Properties predicted by machine learning:

When crystalline CrW on amorphous ZrO2 is calculated with ML-r²SCAN (remark: a learned potential made the glass; this method failed a lab check), the effective work function (EWF) is 3.9 eV. We ran ML-r2SCAN+rVV10 on TlInGe4I4 in R3 and found that its enthalpy of formation is -0.2 eV atom⁻¹.